Machine-learned estimates follow: all values approximate what the named method would give, and none is a calculation or measurement. Some random noise has been added.

For the Nb_i–N_i pair in wurtzite AlN, the binding energy (neutral pair from neutral constituents, isolated defects minus complex) expected from estimated HSE06 is 4.44 eV.
Here the binding energy Eb (positive if bound) for neutral pair from neutral constituents for a defect pair of tellurium at a substitutional site and bismuth at a substitutional site (Te_Si–Bi_Si) in silicon is given by estimated HSE06 as 0.22 eV.
If estimated HSE06 is used for a dopant-vacancy complex of composition InSn3V in diamond-cubic germanium (Fd3̄m), the resulting cluster binding energy (isolated neutral vacancy and dopants minus the neutral cluster) is 2.7 eV.
With exchange and correlation described by estimated HSE06, the pairing energy (> 0 is attractive) for neutral pair from neutral constituents for the iron–platinum complex (Fe_i–Pt_i) in monoclinic zirconia is 0.7 eV.
Within the estimated r²SCAN approximation, the work of separation for the Pt(111)/TiO<sub>2</sub>(110) (rutile structure) boundary decorated with 0.17 ML of Mg (remark: not checked against measurements) takes the value about 1.38 J m⁻².
Applied to the Sn(100)/ZrN(110) (rock salt structure) interface after the addition of 0.85 ML of N (remark: not checked against measurements), estimated r²SCAN gives the work of separation (relaxed, with the impurity staying on whichever surface gives the lower energy) as 1.1 J m⁻².
Turning to ML WS<sub>2</sub> with substitutional vanadium on the W site sitting right next to an extra Nb atom on the monolayer, the estimated HSE06 binding energy (cost of moving the two defects far apart, all species neutral) amounts to about 2.07 eV.
With estimated HSE06, the binding energy (positive if they attract) (between neutral defects) for As on Ga's site next to interstitial Zr in zinc-blende GaSb (F-43m) is 1.3 eV.
The estimated HSE06 prediction for the binding energy (cost of moving the two defects far apart, all species neutral) of the Cr_Mo substitutional defect paired with a single As atom replacing S at nearest-neighbour distance in ML MoS<sub>2</sub> is about 0.5 eV.
We consider Mo(110) on ZrC(110) (rock salt structure) with Cl at a dose of 8.0e14 cm^-2 between them (remark: this method has passed no lab check, and failed one on pairs that react), for which the estimated r²SCAN+rVV10 interfacial work of separation (both surfaces relaxed, impurity retained by the one that binds it more strongly) is about 1.2 J m⁻².
System: a complex of S at the Te position and Ni at an interstitial site (S_Te–Niᵢ) in cubic CdTe; functional: estimated HSE06; pairing energy for neutral pair from neutral constituents (isolated defects minus complex): 0.4 eV.
According to estimated r²SCAN+rVV10, the relaxed separation work (lower of the values for leaving the impurity on the film or on the substrate) for the Mg(0001)/B-terminated MgB<sub>2</sub>(0001) (aluminium diboride structure) interface after the addition of C at an areal density of 10.5 nm^-2 (remark: this method has passed no lab check, and failed one on pairs that react) equals 2.2 J m⁻².
Within the estimated HSE06 approximation, the binding energy (positive if they attract) (between neutral defects) for Be at a substitutional site paired with a vanadium interstitial defect in Si takes the value about 2.3 eV.
